Properties predicted by machine learning for real and hypothetical materials (not simulated directly)

We ran ML-DFT-r2SCAN on the (310) surface of Y2FeSi2 (space group P4/mbm) and found that its workfunction is 3.6 eV. We ran ML-r2SCAN+rVV10 on the Zn1 Zr1(1 0 0) surface (space group No. 63) and found that its workfunction is 3.7 eV.